These calculated values have been blurred a little, so none is exact

Calculations on a substitutional Be impurity at the Si site complexed with a substitutional Cl impurity at the C site in 4H-carborundum (space group P63mc) with approximate HSE yield a complex binding energy (energy cost of separating the pair) for p-type limit, EF = Ev of 3.01 eV. With approximate HSE, we obtain for C on O's site next to Sn on Si's site in alpha-quartz SiO2 (space group P3221) a complex binding energy (energy cost of separating the pair) for EF = Ev + Eg/2 of 0.37 eV. With approximate HSE, we obtain for a substitutional Al impurity at the Zr site complexed with a substitutional Mg impurity at the Zr site in monoclinic zirconium oxide (remark: the host may rearrange around Al_Zr–Mg_Zr(0)) a complex binding energy (energy cost of separating the pair) for neutral defects of 1.55 eV. With approximate HSE, we obtain for Mg on Al's site next to Mg on Al's site in θ-Al2O3 (space group C2/m) a complex binding energy (energy cost of separating the pair) for Mg_Al⁰ + Mg_Al⁺ ⇌ (Mg_Al-Mg_Al)⁺ of 0.75 eV. Calculations on a substitutional C impurity at the As site complexed with an interstitial H atom in cubic boron monoarsenide with approximate HSE yield a complex binding energy (energy cost of separating the pair) for C_As⁻ + H_i⁰ ⇌ (C_As-H_i)⁻ of 1.92 eV. Calculations on Ga on Al's site next to Li on Al's site in wurtzite AlN (space group P63mc) with approximate HSE yield a complex binding energy (energy cost of separating the pair) for p-type limit, EF = Ev of 0.14 eV. Calculations on Ge on a lattice site complexed with P on a lattice site in cubic diamond (carbon) with approximate HSE yield a complex binding energy (energy cost of separating the pair) for Ge_C⁰ + P_C⁰ ⇌ (Ge_C-P_C)⁰ of -1.62 eV. With approximate HSE, we obtain for a substitutional C impurity at the S site complexed with the S vacancy in 2H-tungsten(IV) sulfide (space group P63/mmc) a complex binding energy (energy cost of separating the pair) for C_S⁻ + V_S⁰ ⇌ (C_S-V_S)⁻ of 0.48 eV. Calculations on a substitutional N impurity at the O site complexed with a substitutional Ti impurity at the Mg site in magnesium monoxide with approximate HSE yield a complex binding energy (energy cost of separating the pair) for neutral defects of 4.42 eV. With approximate HSE, we obtain for a substitutional Mn impurity at the Ga site complexed with a N self-interstitial in gallium mononitride a complex binding energy (energy cost of separating the pair) for neutral defects of 2.46 eV. Calculations on a Ga antisite on the As site complexed with a substitutional In impurity at the Ga site in gallium monoarsenide with approximate HSE yield a complex binding energy (energy cost of separating the pair) for Ga_As⁻ + In_Ga⁰ ⇌ (Ga_As-In_Ga)⁻ of 0.15 eV. With approximate HSE, we obtain for a substitutional C impurity at the O site complexed with a substitutional C impurity at the O site in hafnium zirconate (space group Pc) (atomically ordered alloy) (remark: a level of C_O–C_O may be missing) a complex binding energy (energy cost of separating the pair) for C_O²⁻ + C_O²⁺ ⇌ (C_O-C_O)⁰ of 4.74 eV. Calculations on Si on Zn's site next to a vacancy of O in wurtzite ZnO (space group P63mc) with approximate HSE (remark: Si_Zn–v_O(+4) may not be converged) yield a complex binding energy (energy cost of separating the pair) for p-type limit, EF = Ev of -1.75 eV. Calculations on a substitutional P impurity at the Ge site complexed with a substitutional P impurity at the Ge site in zinc blende GeSi (atomically ordered alloy) with approximate HSE (remark: P_Ge–P_Ge can rearrange into a lower defect) yield a complex binding energy (energy cost of separating the pair) for P_Ge⁺ + P_Ge⁺ ⇌ (P_Ge-P_Ge)²⁺ of -0.24 eV. Calculations on a substitutional Al impurity at the Hf site complexed with a substitutional Nb impurity at the Hf site in monoclinic hafnium dioxide (space group P21/c) with approximate HSE yield a complex binding energy (energy cost of separating the pair) for Al_Hf⁻ + Nb_Hf⁺ ⇌ (Al_Hf-Nb_Hf)⁰ of 0.38 eV.